Machine-learning estimates

At the ML-r²SCAN+U level, triclinic V$_2$OCl$_4$ [No. 2] shows a predicted band gap of 1.16 eV. According to ML-r²SCAN+rVV10, amorphous Ti oxynitride with 35% N (remark: a learned potential made the glass) has a dens. of 4.16 g/cm^3. At the ML-r²SCAN+rVV10 level, I41/amd BaCu2O2(001) on R3m GeTe(11-20) (remark: this method failed a lab check) shows a work of separation of 0.92 J/m2. According to ML-r2SCAN, orthorhombic palladium tantalum arsenide Pd$_5$Ta$_5$As$_6$ [No. 38] has a ΔE$_f$ of -0.48 eV atom⁻¹. At the ML-r²SCAN+rVV10 level, orthorhombic intermetallic HfZr$_2$Bi$_3$ [No. 63] shows a bulk elastic modulus of 97 GPa. At the ML-r²SCAN+rVV10 level, Cr(110) on ReB2(10−10) (rhenium diboride structure) (remark: this method failed a lab check) shows a work of separation of 5.07 J/m2. At the ML-r2SCAN level, the tetragonal barium oxide BaO(001) surface [No. 129] shows an ionisation energy of 3.04 eV. According to an ML model of the study of adsorption in HSE06+D4 (starting from r²SCAN's structures), the monoclinic silver beryllium germanide Ag$_{29}$Be$_3$Ge$_4$(001) surface [No. 8] has an energy of adsorption of CO from the D4-corrected HSE06 hybrid functional of -0.48 eV.